Estimates, from a fitted model

# ML-estimated forbidden gap [eV]; ML-estimated Debye temperature [kelvin]; ML-estimated volume per atom [Å³/atom]; ML-estimated room-temperature thermal conductivity [W/(m K)]; ML-estimated melting point [K]
TlSb(PS3)2, 2.30, 190, 24.4, 0.81, 782
Re3S4I, 1.64, 170, 23.2, 2.34, 1212
Li5O4, 3.66, 700, 8.41, 4.86, 1091
Na2P (Pnma), 1.18, 350, 22.8, 1.84, 1006
SrTeF, 1.37, 230, 24.6, 7.7, 1315
Ga1.91Cu0.09S2.7, 2.59, 310, 21.4, 2.71, 1348
Sr0.5Pb0.5Se, 1.47, 210, 29.8, 1.04, 1490
Rb3Eu7Ge3Se6S12, 1.58, 200, 26.0, 1.17, 1283
Ti0.01Zr0.99S2, 1.75, 280, 22.5, 7.3, 1657
LiY(Re2O5)2, 1.08, 390, 11.55, 3.30, 1695
SnIF, 2.81, 130, 27.1, 0.85, 576
La4Si0.42Zr0.58O8 (Pnma), 5.14, 400, 15.92, 1.86, 2331
SnTe0.27Se0.73, 0.51, 190, 28.8, 0.91, 993
barium bismuth oxyborate (BaBiBO4), 3.54, 270, 15.16, 1.54, 1344
Au0.75Sb0.25SBr (Pnma, no. 62), 1.82, 130, 27.1, 0.79, 569
Li18Ta2N3Cl19, 3.93, 310, 17.37, 0.89, 813
InTe0.5Se0.35S0.12Ti0.03, 0.85, 170, 29.5, 0.77, 944
TaCoS4, 0.74, 280, 18.18, 6.8, 1429
CoFeO3 (P4mm), 1.47, 540, 9.81, 10.6, 1591
Ga2CdS3.4Se0.6, 3.19, 270, 22.9, 2.09, 1359
Pr5Ti3ZnGa3O19, 3.38, 470, 12.44, 2.03, 1787
NdPr2VO7, 2.78, 390, 14.46, 1.40, 1954
LuNa3P2O8, 7.08, 460, 12.23, 2.09, 1514
Rb2Ti4PdSe12, 0.50, 170, 26.2, 0.88, 1125